Estimated by a model fitted to DFT

When a complex of one Ga atom in place of a host Ti atom and one Ge atom in place of a host Ti atom at nearest-neighbour separation in rutile TiO2 (P42/mnm) is calculated with ML-estimated HSE06, the energy gain upon Ga_Ti(-1) + Ge_Ti(0) → Ga_Ti–Ge_Ti(-1) is -0.04 eV.

When Sn on Si's site next to interstitial vanadium (V, which isn't a vacancy) in diamond cubic Si (Fd-3m) is calculated with surrogate HSE06 (remark: shallow levels aren't counted), the E_CBM - E(1+/0) is 0.12 eV.

We ran ML-predicted r2SCAN on C_Ni + V_Ni complex in NiSi2 (fluorite-type) and found that its migration barrier is 2.81 eV.

We ran ML-r2SCAN on rhenium hopping via vacancies in Ge (Fd-3m) (diamond-cubic, on Ge's site, paired with a vacancy of Ge, charge -1) and found that its migration barrier is 1.84 eV.

We ran surrogate r2SCAN on Ca atom at an interstitial site with charge +2 in cuprite Cu2O and found that its migration energy is 0.29 eV.

When an O_N substitution paired with interstitial Be in wurtzite GaN is calculated with ML-estimated HSE06 (remark: shallow levels aren't counted), the +3/+1 level relative to the VBM is 2.56 eV.

We ran ML-predicted r2SCAN on interstitial Co atoms in charge state +3 in θ-Al2O3 and found that its long-range migration barrier is 1.36 eV.

When As_int in the -1 charge state in zinc-blende ZnTe is calculated with ML-estimated HSE06, the migration barrier is 0.62 eV.

We ran estimated HSE06 on the nearest-neighbour configuration of the Mg-on-Al substitution and the N_i defect in wurtzite AlN (P63mc) and found that its binding energy (positive if they attract) (Mg_Al(0) + N_i(+2) → Mg_Al–N_i(+2)) is 1.78 eV.

We ran ML-HSE06 on a complex of N substituting for O and interstitial K at nearest-neighbour separation in wurtzite ZnO (remark: shallow levels aren't counted) and found that its +4/+1 level relative to the VBM is 0.09 eV.

When a complex of Se substituting for O and an empty Ge lattice site at nearest-neighbour separation in argutite (GeO2) is calculated with surrogate HSE06, the pair binding energy (Se_O(+3) + v_Ge(0) → Se_O–v_Ge(+3)) is 6.98 eV.

When migration of interstitial aluminum in SiO2 (P3221) (α-quartz, charge 0) is calculated with ML-predicted HSE06, the hopping barrier for long-range diffusion is 1.13 eV.

When Sc on Sn's site next to W on Sn's site in rutile SnO2 (P42/mnm) is calculated with estimated HSE06 (remark: shallow levels aren't counted), the thermodynamic +2/+1 level above the valence band is 0.02 eV.

We ran ML-HSE06 on Be at an interstitial site and one Cl atom in place of a host Si atom on neighbouring sites in 4H-SiC (P63mc) and found that its energy released by the reaction Cl_Si(+1) + Be_i(0) → Cl_Si–Be_i(+1) is 2.27 eV.

We ran estimated HSE06 on the Al-on-Hf substitution and Si on the O sublattice side by side in polar orthorhombic HfO2 (remark: shallow levels aren't counted) and found that its -1/-2 level relative to the VBM is 3.8 eV.

When the nearest-neighbour pair of the Mg_Al substitutional defect and the Zn-on-Al substitution in cubic AlAs is calculated with surrogate HSE06, the association energy for Mg_Al(-1) + Zn_Al(-1) + h⁺ → Mg_Al–Zn_Al(-1) is -0.08 eV.